Task: estimate the ML-DFT (r2SCAN) result for tetragonal AgGeNH₂S₂ in I4̄2d.
Answer: total (electronic + ionic) dielectric constant 8.8

Q: What does ML-DFT (r2SCAN) give for hexagonal CsB₄CN₃ in P6₃/mmc?
A: The total (electronic + ionic) dielectric constant is 7.9.

Task: estimate the ML-hybrid DFT (HSE06) result for Ca7ZrN6 in Ibam.
Answer: total (electronic + ionic) dielectric constant 17.3

Task: estimate the ML-r2SCAN+U, with HSE06's ε∞ result for monoclinic Ti₄V₁₀S₉O₁₂ in C2/m.
Answer: total (electronic + ionic) dielectric constant 21.2

Task: estimate the ML-DFT (r2SCAN) result for orthorhombic MgSeO₃ in Pnma.
Answer: total (electronic + ionic) dielectric constant 9.2

Q: What does ML-r2SCAN and r2SCAN+rVV10 give for orthorhombic Ba₃Sc₂P₄ in Pnma?
A: The total (electronic + ionic) dielectric constant is 17.2.

Q: What does ML-r2SCAN+rVV10 and HSE06 give for trigonal Sb₂SiSe₇ in P31m?
A: The total (electronic + ionic) dielectric constant is 17.6.

Task: estimate the ML-DFT (r2SCAN) result for SrCaAs2O7 in P-1.
Answer: total (electronic + ionic) dielectric constant 9.9

Task: estimate the ML-r2SCAN and r2SCAN+rVV10 result for hexagonal Ga₄Te₃S in P6₃mc.
Answer: total (electronic + ionic) dielectric constant 10.0

Q: What does ML-r2SCANh give for orthorhombic Ti₇Sn₃O₂₀ in Cmmm?
A: The total (electronic + ionic) dielectric constant is 118.

Q: What does ML-DFT (r2SCAN) give for KNaNdNbO5 in P4/nmm?
A: The total (electronic + ionic) dielectric constant is 12.7.

Q: What does ML-HSEsol give for orthorhombic BaMgAl₄Te₈ in Cmcm?
A: The total (electronic + ionic) dielectric constant is 11.7.

Task: estimate the ML-r2SCAN+U and HSE06 result for tetragonal K₂HfMo₂O₉ in P4₂/m.
Answer: total (electronic + ionic) dielectric constant 9.0

Q: What does ML-r2SCAN and r2SCAN+rVV10 give for monoclinic Ag₂CdGeTe₂S₂ in C2?
A: The total (electronic + ionic) dielectric constant is 12.1.

Q: What does ML-DFT (r2SCAN) give for monoclinic BaVO₂(AsO₄) in P2₁/c?
A: The total (electronic + ionic) dielectric constant is 12.5.

Task: estimate the ML-DFT (r2SCAN) result for monoclinic AgWO₂(PO₄) in P2₁/c.
Answer: total (electronic + ionic) dielectric constant 11.8

Task: estimate the ML-DFT (r2SCAN) result for monoclinic K₃MoN₃ in Cc.
Answer: total (electronic + ionic) dielectric constant 10.2

Task: estimate the ML-r2SCAN+U and HSE06 result for orthorhombic YMnAlO₅ in Pbam.
Answer: total (electronic + ionic) dielectric constant 12.5

Q: What does ML-DFT (r2SCAN) give for rhombohedral Ba₂LaTaO₆ in R3̄?
A: The total (electronic + ionic) dielectric constant is 43.1.

Task: estimate the ML-r2SCAN and r2SCAN+rVV10 result for trigonal Mg₂Bi₂S₅ in P3̄m1.
Answer: total (electronic + ionic) dielectric constant 34.9

Task: estimate the ML-r2SCANh result for rhombohedral Sr₄VZn₃ClO₉ in R3m.
Answer: total (electronic + ionic) dielectric constant 12.7

Q: What does ML-DFT (r2SCAN) give for monoclinic NaHoP₂O₇ in P2₁/c?
A: The total (electronic + ionic) dielectric constant is 7.0.

Q: What does ML-r2SCAN+U and HSE06 give for monoclinic Ni₂VO₃(AsO₄) in Cm?
A: The total (electronic + ionic) dielectric constant is 10.4.

Q: What does ML-r2SCANh give for orthorhombic PdRe₂O₈ in Fddd?
A: The total (electronic + ionic) dielectric constant is 4.65.

Q: What does ML-r2SCAN and HSE06 give for NaO2 in Pnnm?
A: The total (electronic + ionic) dielectric constant is 4.40.

Q: What does ML-r2SCAN0 give for monoclinic LaYO₂(O₂) in P2₁/m?
A: The total (electronic + ionic) dielectric constant is 13.3.

Q: What does ML-DFT (r2SCAN) give for orthorhombic Ca₁₄AlV₆Ge₄N₂₃ in Pnma?
A: The total (electronic + ionic) dielectric constant is 17.9.

Q: What does ML-hybrid DFT (HSE06) give for SnGe7O16 in Immm?
A: The total (electronic + ionic) dielectric constant is 13.8.

Q: What does ML-DFT (r2SCAN) give for triclinic C₁₁H₁₄N₄O₅ in P1̄?
A: The total (electronic + ionic) dielectric constant is 4.39.

Task: estimate the ML-DFT (r2SCAN) result for SrLi2CeGe2As2O13 in P23.
Answer: total (electronic + ionic) dielectric constant 15.2

Q: What does ML-r2SCAN+U, with HSE06's ε∞ give for orthorhombic MgSi(BO₃)₂ in Pmn2₁?
A: The total (electronic + ionic) dielectric constant is 7.6.

Task: estimate the ML-r2SCAN+U and HSE06 result for triclinic VIn(BO₃)₂ in P1̄.
Answer: total (electronic + ionic) dielectric constant 9.5